- V2Ta6Ba16GeO38 (P2_1, monoclinic): ML-r2SCAN meta-GGA bulk modulus K 82 GPa
- MgPt3Si2 (C2/m), (010) surface: ML-r2SCAN meta-GGA work function 4.7 eV
- Mg3Mn2O5 (magnesium manganese oxide) (I4/mmm, tetragonal): ML-r2SCAN+U effective mass (holes) 2.7 mₑ
- PtGaCrO6 (platinum gallium chromium oxide) (P4_2nm, tetragonal): ML-r2SCAN meta-GGA bulk modulus K 242 GPa
- VCuP (vanadium copper phosphide) (Pnma, orthorhombic), (210) facet: ML-r2SCAN meta-GGA O adsorption energy (r2SCAN) -0.9 eV
- SiP3Xe2O7F7 (P6_3mc, hexagonal): ML-r2SCAN+rVV10 effective mass (holes) 8 mₑ
- Ba5Se4S (Immm), Eu on Ba's site: ML-HSE06 hybrid DFT (remark: further charges may be stable) donor level (0/+1) above E_v 0.7 eV
- KH3As4O12 (P1), (10-1) surface, from the bulk band edges: ML-HSE06 hybrid DFT ionization energy 8.9 eV
- Zr in Co at 800 K: ML-r2SCAN meta-GGA Gibbs energy of GB segregation -1.0 eV
- ZnInSbTe (Cc), (010) surface: ML-r2SCAN+rVV10 surface energy γ 0.5 J/m^2
- Zn-Sn-In-O glass (cation ratio Zn:Sn:In = 47:33:20): ML-r2SCAN+rVV10 (remark: a learned potential made the glass) formation energy per atom -1.7 eV per atom
- amorphous Sb38Ge15Se28Te19: ML-r2SCAN+D3 (remark: a learned potential made the glass) formation energy per atom 0.0 eV per atom
- NaTaO3/NaSbO3, strained to Sr0.5Pb0.5TiO3 (001): an ML model of a dielectric-dependent hybrid+SOC (remark: this method failed a lab check) valence band offset ΔE_v (positive if lower in NaSbO3) 0.4 eV
- SiWCaOx glass (Si:W:Ca = 54:33:13): ML-r2SCAN meta-GGA (remark: a learned potential made the glass) static k value 6.4
- InGaP2(112) [zincblende (110)] on top of SrTiN2(001), fit 2: ML-r2SCAN+rVV10 (remark: this method failed a lab check) interfacial work of separation 0.6 J/m^2
- Mn2SCl2 (P-3m1, trigonal): ML-r2SCAN+rVV10 effective mass (holes) 1.7 mₑ